Estimates for ideal, clean interfaces

Q: What does ML-estimated r2SCAN+rVV10 give for a film of β-Co (110) on orthorhombic BaCeO₃ (001) (remark: this method failed a lab check: work of separation)?
A: The work per unit area to separate the interface into two free surfaces is 1.9 J/m^2.

Q: What does ML-estimated r2SCAN+rVV10 give for a film of cubic InAs (110) on tetragonal Cu₂CdSiTe₄ (110)?
A: The work per unit area to separate the interface into two free surfaces is 0.7 J/m^2.